Formula	Theory	Minimum atom–atom distance between film and substrate [angstrom]
Pnma NiSi(001) on F-43m InP(110)	ML-r2SCAN+rVV10	2.22
I4/mmm diplatinum silicide (101)/Fm$\bar{3}$m germanium telluride (100)	ML-r2SCAN+rVV10	2.52
Fd-3m YRh2(111) on F-43m GaP(110)	ML-r2SCAN+rVV10	2.27
I4/mmm molybdenum disilicide (110)/Fm$\bar{3}$m potassium telluride (111), fit 2	ML-r2SCAN+rVV10	2.94
P4/mmm TiAlN$_2$(001) [rock salt (100)]/P4$_2$/m La$_2$Pd$_2$O$_5$(110)	ML-r2SCAN+rVV10	1.77
P$\bar{6}$2m Pt$_2$Ge(11$\bar{2}$1)/Pbcn FeAl$_3$Si$_2$(001)	ML-r2SCAN+rVV10	2.34
P42/mnm CrO2(101) on Pnnm CuSe2(010)	ML-r2SCAN+rVV10	1.89
Pm$\bar{3}$m rubidium germanium iodide (110)/F$\bar{4}$3m beryllium telluride (100), fit 2	ML-r2SCAN+rVV10	2.27
R$\bar{3}$m arsenic(0001)/F$\bar{4}$3m boron phosphide (100)	ML-r2SCAN+rVV10	2.09
P6/mmm ytterbium disilicide (11$\bar{2}$0)/P$\bar{3}$m1 MgO$_2$H$_2$(0001)	ML-r2SCAN+rVV10	2.29
Fd$\bar{3}$m NdMg$_2$(100)/Ia$\bar{3}$d YAG(110)	ML-r2SCAN+rVV10	1.99
Fm$\bar{3}$m silver(111)/Pnma copper antimony disulfide (001)	ML-r2SCAN+rVV10	2.56